Estimated by a model fitted to DFT

1. Zr$_5$Al$_3$C(10-11)/PbSe(100) junction: ML-predicted r²SCAN+rVV10 (remark: this method failed a lab check: work of separation) work of separation 2 J/m²
2. P-421m BaSe3(101) on P312 SrGeTeO6(11-22): ML-predicted r²SCAN+rVV10 work of separation 1 J/m²
3. Fm-3m MgS(100) on Amm2 BaTiO3(100): ML-predicted r²SCAN+rVV10 work of separation 0.6 J/m²
4. V$_2$GaC(0001)/BaSnO$_3$(100) junction: ML-predicted r²SCAN+rVV10 (remark: this method failed a lab check: work of separation) work of separation 3.6 J/m²
5. P-3m1 TiTe2(0001) on I4/mmm WSi2(001): ML-predicted r²SCAN+rVV10 work of separation 0.9 J/m²
6. TbZn(100)/PrNbO$_4$(22-1) junction: ML-predicted r²SCAN+rVV10 (remark: this method failed a lab check: work of separation) work of separation 2 J/m²
7. ZrAl$_3$(001)/NbSb$_2$(001) junction: ML-predicted r²SCAN+rVV10 work of separation 2.7 J/m²
8. Ti$_2$O$_3$(11-20)/tetragonal GeO$_2$(100) junction: ML-predicted r²SCAN+rVV10 (remark: this method failed a lab check: work of separation) work of separation 3 J/m²
9. P63/mmc Pm(0001) on Pm-3n Mo3Ga(111): ML-predicted r²SCAN+rVV10 work of separation 3.5 J/m²
10. Sr(0001)/FeNi$_3$(111) junction: ML-predicted r²SCAN+rVV10 work of separation 2.3 J/m²
11. Ca$_4$Sb$_2$O(001)/Sr$_3$SiO$_5$(101) junction: ML-predicted r²SCAN+rVV10 work of separation 1 J/m²
12. LuIr$_2$(110)/NdZn(110) junction: ML-predicted r²SCAN+rVV10 work of separation 3.7 J/m²
13. MgAu(100)/TiIr$_3$(110) junction: ML-predicted r²SCAN+rVV10 work of separation 3.6 J/m²
14. AlTi$_4$N$_3$(0001)/PbTi$_3$O$_7$(001) junction: ML-predicted r²SCAN+rVV10 (remark: this method failed a lab check: work of separation) work of separation 3.4 J/m²
15. P63/mmc Co(10-10) on P6/mmm TaB2(0001): ML-predicted r²SCAN+rVV10 work of separation 5 J/m²
16. Pm-3m ZrRh3(100) on Im-3m Ta(111): ML-predicted r²SCAN+rVV10 work of separation 5.8 J/m²
17. ScGe(010)/Y$_4$C$_5$(100) junction: ML-predicted r²SCAN+rVV10 work of separation 1.3 J/m²
18. TiW(111) [bcc (111)]/Co$_2$MnSi(111) junction: ML-predicted r²SCAN+rVV10 work of separation 5 J/m²
19. Sn(100)–baddeleyite-type HfO$_2$(111) interface: ML-predicted r²SCAN+rVV10 (remark: this method failed a lab check: a work of adhesion's change between two substrates) work of separation 0.5 J/m²
20. MoSi$_2$(101)/CaGa$_4$O$_7$(20-1) junction: ML-predicted r²SCAN+rVV10 (remark: this method failed a lab check: work of separation) work of separation 2 J/m²
21. NdS(100)/FeRh(110) junction: ML-predicted r²SCAN+rVV10 work of separation 1.8 J/m²
22. Pt(110)/NiB(111) junction: ML-predicted r²SCAN+rVV10 work of separation 4.1 J/m²
23. Ra(110)/BeSiN$_2$(010) junction: ML-predicted r²SCAN+rVV10 (remark: this method failed a lab check: work of separation) work of separation 1.4 J/m²
24. P63/mmc Nb2GaC(10-10) on Fm-3m PbTe(100): ML-predicted r²SCAN+rVV10 (remark: this method failed a lab check: work of separation) work of separation 0.9 J/m²